Estimates, from a fitted model

# ML-estimated elastic stiffness constant C12 [gigapascals]; ML-estimated volume modulus [GPa]
CaIF: 17.7 24.4
KAgSeO4: 30.7 34.3
Sb7Au3: 57 80
Pd2Pt3Se10: 47.1 49.8
Fe4Ge3: 83 131
LaP1.01Se0.0112S0.0037: 29.1 83
cesium hexabromoselenate(IV): 10.0 14.1
Ti0.85In0.15: 85 107